These calculated values have been blurred a little, so none is exact

monoclinic Ga₂O₃, complex of a Ti substitutional on Ga and a Zr substitutional on Ga (Ti_Ga–Zr_Ga); approximate hybrid DFT (HSE06); complex binding energy (positive means attraction) for (Ti_Ga-Zr_Ga)²⁺ from Ti_Ga⁺ + Zr_Ga⁺ -0.17 eV
InGaZnO₄ (space group P2/m, monoclinic), complex of a Sn substitutional on In and a Sn substitutional on In (Sn_In–Sn_In), ordered mixed crystal; approximate hybrid DFT (HSE06); complex binding energy (positive means attraction) for EF at midgap -0.69 eV
InGaAs₂ (space group P-4m2, tetragonal), Tiᵢ migration, ordered zinc-blende, +2 charge state, unpaired electrons: 2; approximate DFT (r2SCAN); barrier to migration along the (0 0 1) plane 1.03 eV
wurtzite GaN (space group P63mc), Sc on Ga's site next to interstitial Be; approximate hybrid DFT (HSE06) (remark: at or just beyond a band edge in HSE06); (+/2+) defect level below the bottom of the conduction band -0.75 eV